At the ML-HSE06 + spin-orbit coupling level, the junction between HgS and Al₀.₆₂₅Ga₀.₃₇₅As₀.₄₃₇₅Sb₀.₅₆₂₅ grown on In₀.₂₅Al₀.₇₅Sb(001) (remark: this method failed a lab check) shows a band offset CBM(second layer) − CBM(first layer) of 1.39 eV.

According to ML-r2SCAN+rVV10, CaLa2S4 (I-42d) has a hole effective mass of 1.13 mₑ.

According to ML-r2SCAN+rVV10, amorphous Y81H19 at 3.318 g/cm³ (remark: a learned potential made the glass) has a ΔE_f of -0.01 eV per atom.

At the ML-r2SCAN+rVV10 level, KLi10MgGeSb3S16 (P-1) shows a predicted band gap E_g of 2.59 eV.

At the ML-r2SCAN+rVV10 level, Tl3ScPu2S6 (C2/m) shows a formation energy from the elements of -1.56 eV per atom.

According to ML-r2SCAN+rVV10, CdF₂ (111) [Fm-3m] with a Mo₂C (010) [Pbcn] overlayer, coincidence cell 2 (remark: this method failed a lab check) has a separation work of 1.59 J/m2.

At the ML-r2SCAN+rVV10 level, Sc(0001) on Sc2Si2O7(110) (thortveitite structure) (remark: this method failed a lab check) shows an ideal work of separation (W_sep) of 1.87 J/m2.

According to ML-r2SCAN meta-GGA, a (010)-oriented surface of Al₁₀Ba₃CO₂₀ (#12) (from the bulk band edges) has an ionization potential (IP) of 6.48 eV.